Within ML-DFT-r2SCAN, Al$_{7}$AsO$_{37}$Sb$_{7}$Sr$_{14}$ (P$\bar{1}$) is found to have a high-frequency dielectric constant of 4.6. Li$_{3}$Na$_{2}$O$_{4}$Sc (Ibam) was studied in ML-DFT-r2SCAN, where its high-frequency dielectric constant equals 2.9. Al$_{15}$O$_{24}$W (R32) was studied in ML-DFT-r2SCAN, where its optical dielectric constant calculated with r2SCAN equals 3.3. Sr2Al3CuF15 (Pbam) was studied in ML-DFT-r2SCAN, where its optical dielectric constant calculated with r2SCAN equals 2.2. Within ML-r²SCANh, AlCsO$_{4}$Si (Pna2$_{1}$) is found to have a high-frequency dielectric constant of 2.4. ordered Ga$_{2}$Te$_{0.5}$Se$_{2.5}$ (P$\bar{1}$) was studied in ML-DFT-r2SCAN, where its optical dielectric constant calculated with r2SCAN equals 6.7. Within ML-DFT-HSE06, HgSe$_{4}$Y$_{2}$ (Fd$\bar{3}$m) is found to have a high-frequency dielectric constant of 7.2. Within ML-DFT-HSE06, lanthanum scandate (LaScO$_{3}$) (C2) is found to have a high-frequency dielectric constant of 4.1. Within ML-r²SCAN and HSE06, Cu$_{2}$Li$_{7}$S$_{8}$Sc$_{3}$Te$_{3}$Zr (R$\bar{3}$m) is found to have a high-frequency dielectric constant of 6.8. Within ML-DFT-r2SCAN, Dy$_{3}$LaS$_{6}$ (P2$_{1}$/m) is found to have a high-frequency dielectric constant of 6.3. Within ML-r²SCAN+rVV10 and HSE06, cesium calcium bromide (CsCaBr$_{3}$) (Pnma) is found to have a high-frequency dielectric constant of 2.9. elpasolite Cl$_{6}$Cs$_{2}$LiTm was studied in ML-DFT-r2SCAN, where its optical dielectric constant calculated with r2SCAN equals 2.9. Within ML-DFT-r2SCAN, O$_{6}$PdSe$_{2}$ (P2$_{1}$/c) is found to have a high-frequency dielectric constant of 5.6. Within ML-DFT-r2SCAN, Al9PbBi2Sb7Te (R3m) is found to have a high-frequency dielectric constant of 12. Within ML-DFT-r2SCAN, Ca$_{2}$GaO$_{6}$Sb (R3) is found to have a high-frequency dielectric constant of 3.8. GdHf$_{2}$KO$_{6}$ (P2/m) was studied in ML-r²SCAN0, where its high-frequency dielectric constant equals 3.4. Within ML-DFT-HSE06, Ba$_{2}$CaS$_{3}$ (P$\bar{3}$m1) is found to have a high-frequency dielectric constant of 4.4. CaNi$_{2}$O$_{3}$ (Cmc2$_{1}$) was studied in ML-DFT-HSE06, where its high-frequency dielectric constant equals 4.1. Within ML-r²SCAN and HSE06, Ba2ErNbO6 (P21/c) is found to have a high-frequency dielectric constant of 4.2. Be$_{5}$Na$_{2}$Se$_{10}$SiZn$_{2}$ (Cc) was studied in ML-r²SCAN and r²SCAN+rVV10, where its high-frequency dielectric constant equals 5.4. Within ML-DFT-r2SCAN, Rh4SeSO10 (P-3) is found to have a high-frequency dielectric constant of 8. Na$_{3}$OS$_{3}$V (Cmc2$_{1}$) was studied in ML-DFT-r2SCAN, where its high-frequency dielectric constant equals 3.8. BiMnO$_{13}$P$_{4}$ (P2$_{1}$/m) was studied in ML-DFT-r2SCAN, where its high-frequency dielectric constant equals 3.3. Within ML-DFT-r2SCAN, CaHfO$_{8}$P$_{2}$ (C2/c) is found to have a high-frequency dielectric constant of 3.0. Within ML-DFT-r2SCAN, cadmium thioaluminate (CdAl$_{2}$S$_{4}$) (I$\bar{4}$) is found to have an optical dielectric constant calculated with r2SCAN of 4.6. Within ML-DFT-r2SCAN, Al$_{2}$BeN$_{4}$Si (Pc) is found to have a high-frequency dielectric constant of 4.2. Y2BaF8 (C2/m) was studied in ML-r²SCAN+U and HSE06, where its high-frequency dielectric constant equals 2.4. Within ML-r²SCAN and r²SCAN+rVV10, ordered Hg$_{0.25}$Cd$_{0.75}$Te (Pmn2$_{1}$) is found to have a high-frequency dielectric constant of 8. SrZnAsCl (P4/nmm) was studied in ML-DFT-HSE06, where its high-frequency dielectric constant equals 6.4. F$_{3}$S$_{2}$V$_{2}$ (P$\bar{1}$) was studied in ML-r²SCAN+U and HSE06, where its high-frequency dielectric constant equals 6.3. Ba$_{3}$GeN$_{4}$Zn (Pnna) was studied in ML-DFT-r2SCAN, where its high-frequency dielectric constant equals 6.2. ordered Mg$_{0.25}$Zn$_{0.75}$Te (P$\bar{4}$3m) was studied in ML-DFT-r2SCAN, where its optical dielectric constant calculated with r2SCAN equals 7.0.